Estimated by a model fitted to DFT

Q: What does ML-r2SCAN give for the Co–vacancy pair moving on the Si sublattice in diamond-cubic Si [Fd-3m] (q = -1)?
A: The migration barrier is 1.39 eV.

Q: What does ML-estimated HSE06 give for Sb_{i} diffusion in zircon-type ZrSiO4 [I41/amd] (q = -1)?
A: The migration barrier is 0.54 eV.

Q: What does ML-predicted r2SCAN give for the As–vacancy pair moving on the Te sublattice in zinc blende ZnTe [F-43m] (q = -1)?
A: The migration barrier is 2.05 eV.

Task: estimate the surrogate HSE06 result for Sb migration by the interstitial mechanism in AlN [P63mc] (wurtzite, charge +1).
Answer: migration barrier 1.58 eV

Task: estimate the ML-predicted r2SCAN result for Sb migration by the interstitial mechanism in YF3 [Pnma] (orthorhombic, charge -1).
Answer: migration barrier 0.63 eV

Task: estimate the surrogate r2SCAN result for Fe migration by the interstitial mechanism in Y3Al5O12 [Ia-3d] (garnet, charge +2).
Answer: migration barrier 0.81 eV

Task: estimate the estimated r2SCAN result for Cr_{i} diffusion in θ-Al2O3 [C2/m] (q = +2).
Answer: migration barrier 0.77 eV

Task: estimate the ML-r2SCAN result for H_{i} diffusion in ordered crystalline InGaZnO4 [P2/m] (q = -1).
Answer: migration barrier 0.78 eV

Task: estimate the ML-estimated r2SCAN result for Co migration by the interstitial mechanism in GeO2 [P42/mnm] (rutile, charge +3).
Answer: migration barrier 1.48 eV

Task: estimate the ML-estimated HSE06 result for Cu migration by the interstitial mechanism in BN [P63/mmc] (hexagonal, charge +2).
Answer: migration barrier 0.31 eV

Task: estimate the estimated HSE06 result for Au_{i} diffusion in rhombohedral YOF [R-3m] (q = -1).
Answer: migration barrier 1.45 eV

Q: What does ML-predicted HSE06 give for Ge_{i} diffusion in tetragonal SnO [P4/nmm] (q = 0)?
A: The migration barrier is 0.76 eV.

Task: estimate the ML-estimated r2SCAN result for the Mg–vacancy pair moving on the Ti sublattice in rock salt TiC [Fm-3m].
Answer: migration barrier 4.89 eV

Task: estimate the ML-r2SCAN result for Ta migration by the interstitial mechanism in GaP [F-43m] (zinc-blende, charge +1).
Answer: migration barrier 1.5 eV

Task: estimate the surrogate r2SCAN result for Fe_{i} diffusion in β-Ga2O3 [C2/m] (q = +4).
Answer: migration barrier 0.97 eV

Task: estimate the ML-estimated HSE06 result for Cl migration by the vacancy mechanism in Si2N2O [Cmc21] (orthorhombic, on N's site, paired with a vacancy of N, charge +3).
Answer: migration barrier 4.64 eV